Neural-network predictions

Q: What does an ML model of a learned potential give for amorphous AsTeSe (atomic ratio As:Te:Se = 13:18:69)?
A: The ρ is 4.52 g cm⁻³.